{"compound": "TaV6Ru5Pt2", "space_group": "P4/mmm", "method": "ML-DFT-r2SCAN", "shear elastic modulus [GPa]": 101}
{"compound": "PtSrRuH6", "space_group": "R-3", "method": "ML-DFT-r2SCAN", "shear elastic modulus [GPa]": 26.1}
{"compound": "YCu3O3", "space_group": "R-3c", "method": "ML-r2SCAN+rVV10", "shear elastic modulus [GPa]": 21.4}
{"compound": "Lu2RuAl", "space_group": "Fm-3m", "method": "ML-DFT-r2SCAN", "shear elastic modulus [GPa]": 44.8}